formula	space group	functional	formation energy [eV/atom]
monoclinic Ga3V4Nb2C3	C2/c	ML-r²SCAN	-0.58
tetragonal MnRbO2	I41/amd	ML-r2SCANh	-1.89
hexagonal Al2MgY2	P-6m2	ML-r²SCAN	-0.34
orthorhombic SnZnTiMg2O7	Fmm2	ML-r²SCAN	-2.54
orthorhombic As2TeSe2	Pnma	ML-r2SCAN+rVV10	-0.02
monoclinic CaTiVP3O12	Cc	ML-r2SCAN+U	-2.88
orthorhombic Ca4O3	Pmm2	ML-r²SCAN	-2.70
V5Al8	R3m	ML-r²SCAN	-0.25